Approximate values from a learned model for known or invented materials

With ML-r²SCAN and r²SCAN+rVV10, we obtain for In$_3$Mg$_2$YSe$_6$ in C2/m a static k value of 42.3.

Calculations on a N substitutional on O (N$_\text{O}$) in C$_{13}$H$_{16}$O$_4$ in P$\bar{1}$ with ML-HSE06 (remark: further charges may be stable) yield a (-1/0) acceptor level above the valence band of 2.60 eV.

Calculations on an O substitutional on Sb (O$_\text{Sb}$) in AlZnSbSe in R3m (at the chemical potential limit most favorable to the defect) with ML-r²SCAN with HSE06 band edges (remark: further charges may be stable) yield a formation energy ΔE$_f$ with the Fermi level at the center of the bandgap of 2.76 eV.

Calculations on Ca3Cd2HgTe6 in P1 with ML-r²SCANh yield a high-frequency relative permittivity of 6.30.